ML-r2SCAN with HSE06 band edges predicts that La_{Ca} in Li₂CaO₂ (P3̄m1) (remark: further charges may be stable) has a donor level (0/+1) above E_v of 5.75 eV. ML-r2SCAN with HSE06 band edges predicts that La_{Hg} in ordered Hg₀.₅Zn₀.₅S (P4̄m2) (remark: further charges may be stable) has a donor level (0/+1) above E_v of 1.53 eV.